Estimated by a model fitted to DFT

## I4/m Nb5Te4(110) on P63/mmc BaAgP(10-12)
surrogate r2SCAN+rVV10 results
remark: this method failed a lab check: work of separation
work of separation: 0.75 J/m²

## AgMg(110) on top of Mo-terminated A15-structured trimolybdenum silicide (001)
surrogate r2SCAN+rVV10 results
remark: this method has passed no lab check, and failed one on pairs that react
work of separation: 2.3 J/m²